About these data: all values are estimated by a machine-learned model of the named method and are neither calculated nor measured. Some random noise has been added.

Estimated r2SCAN predicts the bulk-to-interface transfer energy (dopant energy at the best interface site minus that in the semiconductor) for an interstitial Ni atom at the interface of Ni3Ge on Ge(110) (remark: an idealized interface) to be -1.8 eV.
For the bulk-to-interface segregation energy of the amorphous Al2Hf2O7/Si(001) heterointerface hosting a single Au interstitial (remark: an idealized interface; a learned potential made the glass), estimated r2SCAN yields about -1.23 eV.
Question: For Cr(110) on Y2SiO5(001) (X2 oxyorthosilicate structure) with 0.17 ML of Al where the two meet (remark: this method failed a lab check: a work of adhesion's change between two substrates), what is the relaxed separation work (lower of the values for leaving the impurity on the film or on the substrate) in estimated r2SCAN+rVV10? Answer: about 1.9 J/m².
At the estimated HSE06 level, the defect binding energy (pair and separate parts all uncharged, positive means bound) for substitutional Au on the Ge site adjacent to interstitial Mn in Ge is 2.0 eV.
For a system consisting of the Sb-on-Si substitution at the junction of amorphous Ho2Si2O7 and Si(001) (remark: an idealized interface; a learned potential made the glass), the estimated r2SCAN bulk-to-interface segregation energy is -0.9 eV.
Entry for the interface between Ag(111) and B-ended W2B(001) (CuAl2 structure) containing 10.8 B atoms per square nanometre (remark: not checked against measurements): estimated r2SCAN relaxed separation work = 1.6 J/m².
Estimated binding energy (energy released when two neutral defects form a neutral pair) for the F-on-Se substitution paired with substitutional Te on the Se site at nearest-neighbour distance in bulk 2H-WSe2 (estimated HSE06): 0.27 eV.
The value we adopt for the estimated r2SCAN segregation energy (dopant energy at the best interface site minus that inside the semiconductor) of amorphous Hf0.6Mg0.4O1.6 on Si(001) with a single Zr interstitial at the interface (remark: an idealized interface; a learned potential made the glass) is -1.5 eV.
Using estimated r2SCAN, we find that the interface segregation energy for a single H interstitial at the Si(001) face beneath a layer of ScNiGa2 (remark: an idealized interface) is about -1.22 eV.
Note that the estimated r2SCAN+rVV10 relaxed separation energy per unit area for IrSi(011) (MnP structure) coated with Au(001), with 13.7 atoms of F per square nanometre at the boundary (remark: this method has passed no lab check, and failed one on pairs that react) is 0.3 J/m2.
The table lists the estimated HSE06 binding energy (separated minus paired, all defects neutral) for B at a site normally held by Si paired with an extra N atom between lattice sites at nearest-neighbour distance in SiGe (F-43m) as about 0.89 eV.
The total binding energy (energy released on assembling the neutral cluster from isolated neutral defects) obtained with estimated HSE06 for a dopant-vacancy complex of composition NGa3V in Ge (Fd-3m) is 3.84 eV.
Checked the estimated r2SCAN interface segregation energy for the Co_i defect in the interfacial region of Cu3Se2/Si(110) (remark: an idealized interface) and got about -1.89 eV.
Within the estimated r2SCAN+rVV10 approximation, the relaxed work of adhesion for the Cr(110)/rock salt-type MgO(001) interface after the addition of 0.58 ML of O (remark: this method failed a lab check: a work of adhesion's change between two substrates) takes the value about 0.69 J/m2.
Here the defect-pair binding energy for the 1NN complex of the Cr-on-Si substitution with interstitial Cl in 3C-SiC (remark: all defects neutral) is given by estimated HSE06 as 1.7 eV.
If estimated r2SCAN+rVV10 is used for NiGe(011) (MnP structure) coated with Fe(110), with Al at 9.4 atoms per nm² at the boundary (remark: this method has passed no lab check, and failed one on pairs that react), the resulting relaxed film-substrate work of separation is 2.6 J/m2.
For the pairing energy (isolated neutral defects minus neutral pair, positive if bound) for the nearest-neighbour configuration of Be on the Ge sublattice and Hf on a host lattice site in germanium, the estimated HSE06 value is 0.68 eV.
